Estimated by a model fitted to DFT

We ran ML-estimated r²SCAN+rVV10 on the TlInSe2(100) [I4/mcm]/C(100) [Fd-3m] interface and found that its W_sep is 1.06 J/m^2. We ran ML-estimated r²SCAN+rVV10 on the C(110) [Fd-3m]/MgH2(100) [P4_2/mnm] interface and found that its W_sep is 3.82 J/m^2. When Fd-3m LaMg2(100) on Pm-3m HoMg(100) is calculated with ML-estimated r²SCAN+rVV10, the W_sep is 1.89 J/m^2. We ran ML-estimated r²SCAN+rVV10 on R-3m PdCoO2(01-12) on Pmmn Cu3Al(100) and found that its W_sep is 2.32 J/m^2. We ran ML-estimated r²SCAN+rVV10 on the Nb3Si2(100) [P4/mbm]/GeO2(10-11) [P3_121] interface (remark: this method failed a lab check: work of separation) and found that its W_sep is 2.88 J/m^2. When the PdGe(111) [Pnma]/Ta2C(0001) [P-3m1] interface is calculated with ML-estimated r²SCAN+rVV10, the W_sep is 4.1 J/m^2. We ran ML-estimated r²SCAN+rVV10 on I-43d Y2C3(100) on Im-3m K(100) and found that its W_sep is 0.71 J/m^2. When the MgTe2(100) [Pa-3]/Ba2OTe(001) [P4/nmm] interface is calculated with ML-estimated r²SCAN+rVV10, the W_sep is 0.37 J/m^2. We ran ML-estimated r²SCAN+rVV10 on the Ti5Te4(110) [I4/m]/VB(010) [Cmcm] interface and found that its W_sep is 2.44 J/m^2. We ran ML-estimated r²SCAN+rVV10 on the Zr3Te(100) [I-4]/NaTmS2(10-14) [R-3m] interface (remark: this method failed a lab check: work of separation) and found that its W_sep is 1.38 J/m^2. When the TiIr3(111) [Pm-3m]/Bi2OS2(001) [P4/nmm] interface is calculated with ML-estimated r²SCAN+rVV10 (remark: this method failed a lab check: work of separation), the W_sep is 1.95 J/m^2. We ran ML-estimated r²SCAN+rVV10 on the VRh3(110) [Pm-3m]/CaMg2N2(0001) [P-3m1] interface (remark: this method failed a lab check: work of separation) and found that its W_sep is 2.36 J/m^2. When the Zr(0001)/orthorhombic perovskite-structured LaGaO3(100) interface is calculated with ML-estimated r²SCAN+rVV10 (remark: this method failed a lab check: a work of adhesion's change between two substrates), the W_sep is 3.22 J/m^2. When the Cu3Au(110) [Pm-3m]/Mo3Si(100) [Pm-3n] interface is calculated with ML-estimated r²SCAN+rVV10, the W_sep is 3.74 J/m^2. We ran ML-estimated r²SCAN+rVV10 on P6/mmm BaAg5(11-21) on Pna21 CdP2(100) (remark: this method failed a lab check: work of separation) and found that its W_sep is 1.33 J/m^2. When the KNbO3(100) [Amm2]/SrHfO3(010) [Pnma] interface is calculated with ML-estimated r²SCAN+rVV10, the W_sep is 1.14 J/m^2. We ran ML-estimated r²SCAN+rVV10 on the Co2FeAl(111) [Fm-3m]/TaAs(103) [I4_1md] interface and found that its W_sep is 3.3 J/m^2. We ran ML-estimated r²SCAN+rVV10 on the Ti2GaC(0001) [P6_3/mmc]/TaNi2(001) [I4/mmm] interface and found that its W_sep is 4.95 J/m^2. When the V3Sn(100) [Pm-3n]/Cu6Sn5(100) [C2/c] interface is calculated with ML-estimated r²SCAN+rVV10, the W_sep is 2.93 J/m^2. We ran ML-estimated r²SCAN+rVV10 on Ir(001) on ZnGa2O4(001) (spinel structure) (remark: this method failed a lab check: a work of adhesion's change between two substrates) and found that its W_sep is 1.57 J/m^2. When the ScPd3(110) [Pm-3m]/TiAl(110) [P4/mmm] interface is calculated with ML-estimated r²SCAN+rVV10, the W_sep is 3.79 J/m^2. We ran ML-estimated r²SCAN+rVV10 on the NbO(100) [Pm-3m]/CaSc2O4(001) [Pnma] interface (remark: this method failed a lab check: work of separation) and found that its W_sep is 1.99 J/m^2. When the Ti3InN(111) [Pm-3m]/Os(0001) [P6_3/mmc] interface is calculated with ML-estimated r²SCAN+rVV10, the W_sep is 5.15 J/m^2. When P-6m2 MoP(10-10) on P-3m1 Sb2Te(0001) is calculated with ML-estimated r²SCAN+rVV10, the W_sep is 0.73 J/m^2. When Fm-3m ThN(111) on Fd-3m Si(111) is calculated with ML-estimated r²SCAN+rVV10 (remark: this method failed a lab check: work of separation), the W_sep is 3.16 J/m^2. When the Ge2As2Te5(0001) [P-3m1]/ZnSe(111)B [F-43m] interface is calculated with ML-estimated r²SCAN+rVV10, the W_sep is 0.4 J/m^2. We ran ML-estimated r²SCAN+rVV10 on P6/mmm ScB2(11-20) on C2/m Gd3BiO3(001) (remark: this method failed a lab check: work of separation) and found that its W_sep is 1.57 J/m^2. When the GaPO4(0001) [P3_121]/Cr2O3(0001) [R-3c] interface is calculated with ML-estimated r²SCAN+rVV10, the W_sep is 3.01 J/m^2. When the CaF2(111) [Fm-3m]/SrZnF4(112) [I4_1/a] interface is calculated with ML-estimated r²SCAN+rVV10, the W_sep is 1.19 J/m^2. When Pmmn Cu3Al(100) on Fm-3m Rb2Te(111) is calculated with ML-estimated r²SCAN+rVV10 (remark: this method failed a lab check: work of separation), the W_sep is 0.46 J/m^2. When P6/mmm ThIr5(11-21) on P-31m Li2ZrF6(10-11) is calculated with ML-estimated r²SCAN+rVV10 (remark: this method failed a lab check: work of separation), the W_sep is 0.74 J/m^2. When the Pb(001)/orthorhombic perovskite-structured YAlO3(100) interface is calculated with ML-estimated r²SCAN+rVV10 (remark: this method failed a lab check: a work of adhesion's change between two substrates), the W_sep is 0.56 J/m^2.